Output of a DFT surrogate for materials that may not exist (not calculations):

When Zn9Ni16Sb6As14 in I-4m2 is calculated with ML-DFT-r2SCAN, the plasma frequency is 3.09 eV.

We ran ML-DFT-r2SCAN on CaAl3Zn8 in P3m1 and found that its plasma frequency is 5.03 eV.

When Y4Al4CuRu3 in P2/m is calculated with ML-r2SCAN, from the Fermi surface, the mean plasma frequency is 3.19 eV.

We ran ML-DFT-r2SCAN on Sr2Nb7Co6SnPd2 in Amm2 and found that its plasma frequency is 1.75 eV.

We ran ML-DFT-r2SCAN on Sc2TiAu in Ama2 and found that its plasma frequency is 1.89 eV.

When Ca2Rh2Cu in Immm is calculated with ML-DFT-r2SCAN, the plasma frequency is 4.19 eV.

We ran ML-DFT-r2SCAN on LiHf2Cu2Ni5Pt2 in Cm and found that its plasma frequency is 3.22 eV.

When YSc2AgO in P4/mmm is calculated with ML-DFT-r2SCAN, the plasma frequency is 2.63 eV.

When Sc4Ag in C2/m is calculated with ML-DFT-r2SCAN, the plasma frequency is 1.96 eV.

We ran ML-DFT-r2SCAN on Ti2V5C4N3 in R-3m and found that its plasma frequency is 3.60 eV.

When Sc3Al8Ni7IrPd5 in R3m is calculated with ML-DFT-r2SCAN, the plasma frequency is 3.77 eV.

We ran ML-DFT-r2SCAN on Ba2Pd6GeAs in R-3m and found that its plasma frequency is 2.72 eV.

When Nb15Al4Ge4C6 in P-3m1 is calculated with ML-DFT-r2SCAN, the plasma frequency is 2.91 eV.

We ran ML-r2SCAN+rVV10 on Cs2U3Se8 in C2/m and found that its plasma frequency is 0.53 eV.

When MnNi4Nb2 in R-3m is calculated with ML-DFT-r2SCAN, the plasma frequency is 2.36 eV.

We ran ML-DFT-r2SCAN on TiCd4Bi5Ir in R3m and found that its plasma frequency is 2.42 eV.